The numbers that follow are not calculations or measurements: all are machine-learned estimates of what the specified method would give. Some random noise has been added.

Method: surrogate HSE06; property: pair binding energy (neutral charge states, negative if unbound); structure: the Hf-on-Si substitution next to the Zn_Ge substitutional defect in SiGe, ordered as zinc blende (the real alloy is random); value: about 0.79 eV.
The surrogate HSE06 result for the pair binding strength (energy by which the neutral pair lies below its separate neutral constituents) of an interstitial Nb atom directly beside Hf at an interstitial site in SiGe, ordered as zinc blende (the real alloy is random) is 1.1 eV.
In the case of an extra Au atom between lattice sites attached to a vacancy whose nearest neighbours include one Sb in germanium (remark: all defects neutral), the incremental interstitial binding energy from surrogate HSE06 is 4.07 eV.
For a complex of one vacancy and one S and three Se on adjoining lattice sites in silicon (remark: all defects neutral), we find the surrogate HSE06 total cluster binding energy to be 11.2 eV.
For the pair binding energy (energy of the isolated neutral defects minus that of the neutral pair) for a defect pair in SiGe (F-43m) with a single Hf atom replacing Si next to the Ni_Si substitutional defect, the surrogate HSE06 value is 1.2 eV.
System: germanium containing the B interstitial attached to the Sb2V cluster; functional: surrogate HSE06; interstitial trapping energy (energy before capture minus energy after, neutral charge states throughout): about 4.6 eV.
If surrogate HSE06 is used for the Pd interstitial bound to the vacancy-dopant cluster Ga2V in Si (Fd-3m) (remark: all defects neutral), the resulting interstitial-to-cluster binding energy is 3.4 eV.
The total binding energy (fully separated minus clustered, neutral charge states throughout) that surrogate HSE06 assigns to a vacancy with three In and one Sn on neighbouring lattice sites in silicon is 5.68 eV.
For substitutional Na as a nearest neighbour of substitutional Li on the Ge site in germanium, the surrogate HSE06 pair binding energy (neutral charge states, negative if unbound) is about 2.27 eV.
In this work, the pair binding energy for silicon containing the Nb interstitial and Mo on the Si sublattice as nearest neighbours (remark: all defects neutral) at the surrogate HSE06 level is 2.4 eV.
What does surrogate HSE06 give for the complex binding energy (sum of the two neutral formation energies minus that of the neutral pair) of Si containing one Cl atom in an interstitial position and substitutional Ru on the Si site as nearest neighbours? about 0.27 eV.
Property: sequential binding energy (energy with which the preformed neutral cluster holds one further neutral interstitial); system: a single Ru interstitial attached to the vacancy-dopant cluster Bi2V in silicon; surrogate HSE06 value: 2.5 eV.
With the surrogate HSE06 functional, the trapping energy (energy released when the neutral cluster binds one more neutral interstitial) for silicon containing interstitial Sc attached to a dopant-vacancy complex of composition Se4V works out to 1.1 eV.
The surrogate HSE06 defect binding energy (pair and separate parts all uncharged, positive means bound) for the nearest-neighbour configuration of Mn at an interstitial site and the Zr_i defect in SiGe (F-43m) is about 1.2 eV.
Checked the surrogate HSE06 neutral-state binding energy for the nearest-neighbour pair of Al at a site normally held by Ge and Fe occupying one Si site in SiGe, ordered as zinc blende (the real alloy is random) and got 0.5 eV.
